## Ni5OF8 (C2/m)
ML-r2SCAN+U results
hole density of states mass: 7.4 m_e

## NpSiTe3 (R-3)
ML-r2SCAN+rVV10 results
hole density of states mass: 3.05 m_e

## Cd1 O6 P2 (C222)
ML-DFT (r2SCAN) results
hole density of states mass: 5.8 m_e

## Cs1 Li4 Rb3 Sn2 Te8 (C2/m)
ML-r2SCAN+rVV10 results
hole density of states mass: 1.47 m_e

## Ca2 Ge1 O6 Pd1 (P3m1)
ML-DFT (r2SCAN) results
hole density of states mass: 7.1 m_e

## As2 Be1 Si1 (I-42d)
ML-DFT (r2SCAN) results
hole density of states mass: 0.88 m_e

## Ge1 Na1 O5 Ta1 (Amm2)
ML-r2SCAN+rVV10 results
hole density of states mass: 4.3 m_e

## Hf1 La2 Ni1 O6 (C2/m)
ML-r2SCAN+U results
hole density of states mass: 3.75 m_e

## CaSr2AsN (P4/mmm)
ML-DFT (r2SCAN) results
hole density of states mass: 0.58 m_e

## As2 Ba6 F3 N1 (C2/m)
ML-r2SCAN+rVV10 results
hole density of states mass: 5.7 m_e

## K2 Se22 Zn21 (Pm)
ML-r2SCAN+rVV10 results
hole density of states mass: 1.66 m_e

## Ca2 F8 Hg1 Sr1 (P-1)
ML-DFT (r2SCAN) results
hole density of states mass: 9.7 m_e

## Ir2 K2 La3 Nb1 O13 (P-31c)
ML-DFT (r2SCAN) results
hole density of states mass: 7.3 m_e

## Al2 As1 In1 Se4 Zn1 (C2)
ML-r2SCAN+rVV10 results
hole density of states mass: 1.73 m_e

## Hg2 Nd1 O8 Y3 (P-3c1)
ML-DFT (r2SCAN) results
hole density of states mass: 8.0 m_e

## Cs1 K1 Pt1 S2 (Imm2)
ML-r2SCAN+rVV10 results
hole density of states mass: 2.45 m_e